compound & symmetry & method & interband ε2 at 1 eV \\
\hline
Hf-Mn-Pd compound Hf₄MnPd & P4/mmm & ML-r2SCAN meta-GGA & 36.3 \\
Ti₅As₃O & P6₃/mcm & ML-r2SCAN meta-GGA & 42.3 \\
yttrium aluminum platinum oxide (Y₄Al₂Pt₉O₃) & P3m1 & ML-r2SCAN meta-GGA & 27.7 \\
Cs-Hg-Tl compound CsHg₂Tl₆ & P4/mmm & ML-r2SCAN meta-GGA & 30.2 \\
Ti-Pd-Sn compound Ti₅Pd₄Sn & P4/mmm & ML-r2SCAN meta-GGA & 37.8 \\
Ag2AuGa & I-4m2 & ML-r2SCAN meta-GGA & 37.6 \\
Y6AlSiSn4Rh6 & C2/c & ML-r2SCAN meta-GGA & 25.7 \\
Ag₂CSb & P6₃/mmc & ML-r2SCAN meta-GGA & 19.4 \\
Ta6Nb6Al3Ag3Sn7 & P3m1 & ML-r2SCAN meta-GGA & 32.3 \\
Ba3SmTe4 & P41212 & ML-r²SCAN+rVV10 & 1.27 \\
Ca-In-Bi compound Ca₂In₆Bi & Fmmm & ML-r2SCAN meta-GGA & 62 \\
SrPd2Ga2 & P4/nmm & ML-r2SCAN meta-GGA & 38.1 \\
In-Ni-Ga compound In₂NiGa & Fm-3m & ML-r2SCAN meta-GGA & 35.5 \\
Y-Pd-Zn-Ga compound YPd₂ZnGa₂ & P-3m1 & ML-r2SCAN meta-GGA & 29.7 \\
Y9Ge3C2Se4 & R-3m & ML-r²SCAN+rVV10 & 11.5 \\
Sr-K-Sn compound Sr₃K₂Sn₉ & Immm & ML-r2SCAN meta-GGA & 25.0 \\
V-Pd-Ag compound VPd₆Ag & P4/mmm & ML-r2SCAN meta-GGA & 55.3 \\
ScIn2 & I41/amd & ML-r2SCAN meta-GGA & 46.5 \\
Pd6IrAu & P4/mmm & ML-r2SCAN meta-GGA & 63 \\
Ba-Ir-Hf compound BaIr₂Hf₂ & C2/m & ML-r2SCAN meta-GGA & 24.7 \\
Hf-Ga-Ag-Mo compound Hf₁₄Ga₂₂Ag₇Mo & P4/nmm & ML-r2SCAN meta-GGA & 39.6 \\
ordered Gd₃SnTe₁.₅Se₀.₅ & C2/m & ML-r²SCAN+rVV10 & 8.8 \\
Y-Rh-Zn-Al compound Y₂RhZn₃Al₄ & P-4m2 & ML-r2SCAN meta-GGA & 28.1 \\
Be-In compound Be₅In & Cmmm & ML-r2SCAN meta-GGA & 19.0 \\